## LaMg3N3 (Pnma), N(Mg), at the chemical potential limit most favorable to the defect
ML-r2SCAN with HSE06 band edges results
remark: further charges may be stable
E_form (EF at midgap): 4.43 eV

## KCuCO3 (P2_1/c), O(i), at the chemical potential limit most favorable to the defect
ML-r2SCAN with HSE06 band edges results
remark: further charges may be stable
E_form (EF at midgap): 1.10 eV

## Mg3Zr2O7 (I4/mmm), Zr(Mg), at the chemical potential limit most favorable to the defect
ML-r2SCAN with HSE06 band edges results
remark: further charges may be stable
E_form (EF at midgap): -2.53 eV

## Ge4SeS3 (P-1), Br on Se's site
an ML model of the study of a defect (r2SCAN+rVV10, against HSE06's band edges) results
remark: further charges may be stable
ΔHf of the defect at EF = E_VBM + Eg/2 in its most favorable growth limit: 0.98 eV